However they are worded, all statements below give machine-learned estimates of the named method's results, not calculations or measurements. Some random noise has been added.

We report the estimated HSE06 trapping energy (energy released when the neutral cluster binds one more neutral interstitial) for Li at an interstitial site added to a monovacancy with two Be substituted in its first shell in Ge (Fd-3m) as 1.7 eV.
The predicted neutral-pair binding energy (positive when the pair is more stable than its separate neutral parts) for one Na atom in an interstitial position as a nearest neighbour of an extra Pd atom between lattice sites in SiGe, ordered as zinc blende (the real alloy is random), using estimated HSE06, is 1.02 eV.
For the defect in Si made by adding one B atom in an interstitial position to a dopant-vacancy complex of composition TeV (remark: all defects neutral), the incremental interstitial binding energy at the estimated HSE06 level of theory is about 6.28 eV.
We consider a pair of adjacent defects in silicon comprising one Sc atom in place of a host Si atom and Cl on a host lattice site, for which the estimated HSE06 pair stabilization energy (energy saved by combining two neutral defects into a neutral complex) is 3.1 eV.
With exchange and correlation described by estimated HSE06, the neutral-state binding energy for a single Zr interstitial and interstitial Pd on neighbouring sites in Si (Fd-3m) is 1.5 eV.
This section concerns the In2V cluster in Ge (Fd-3m) after capturing the Ti interstitial (remark: all defects neutral), whose incremental interstitial binding energy in estimated HSE06 is 1.7 eV.
As for the nearest-neighbour pair of interstitial Au and a single Fe interstitial in Ge, the neutral binding energy (referenced to the two isolated neutral defects, positive if pairing is favoured) with estimated HSE06 comes out at 0.7 eV.
Our estimated HSE06 estimate of the pairing energy (isolated neutral defects minus neutral pair, positive if bound) for the Cd-on-Ge substitution with the Ta_i defect as its nearest neighbour in SiGe, ordered as zinc blende (the real alloy is random) is 1.8 eV.
